Calculated results with some random noise added

Crystal	Symmetry	Case	Functional	Remark	Result
Si-I	-	Au_Si-Ge_Si complex	approximate HSE06	-	ε(+1/0) measured down from the conduction band edge 0.92 eV
4H-SiC	-	V_Si vacancy beside a N_C substitution	approximate HSE06	N_C–v_Si can rearrange into a lower defect; v_Si can rearrange into a lower defect	binding energy for N_C(+1) + v_Si(0) → N_C–v_Si(+1) 0.45 eV
MgO	Fm-3m	Ga on Mg's site next to Sc on Mg's site	approximate HSE06	-	reaction energy gain for Ga_Mg(-1) + Sc_Mg(+1) → Ga_Mg–Sc_Mg(0) 0.79 eV
monoclinic ZrO2	-	N replacing an O atom paired with Ti on the Zr site	approximate HSE06	-	ε(+4/+3) referenced to the valence band edge 1.01 eV
theta-Al2O3	-	N-on-O substitution as a nearest neighbour of substitutional Hf on the Al site	approximate HSE06	-	ε(+1/0) referenced to the valence band edge 1.24 eV
Rh	-	Mn substituting Rh and migrating via a Rh vacancy, fcc	approximate r2SCAN	-	kinetic barrier to long-range diffusion (in all three dimensions) 1.95 eV
diamond	-	nearest-neighbor pair of a Si_C substitution and Mg replacing a C atom	approximate HSE06	-	binding energy (positive if they attract) (Mg_C(-1) + Si_C(0) → Mg_C–Si_C(-1)) -0.01 eV
diamond-cubic Ge	-	N on Ge's site next to Si on Ge's site	approximate HSE06	-	binding energy (positive if they attract) (N_Ge(-1) + Si_Ge(0) → N_Ge–Si_Ge(-1)) 0.51 eV